ordered Mg0.5Hg0.5Se (No. 1), Hg diffusing interstitially, ion charge: 2, path: the easiest by ML-r2SCAN+rVV10 on a learned potential's paths -> migration barrier 0.41 eV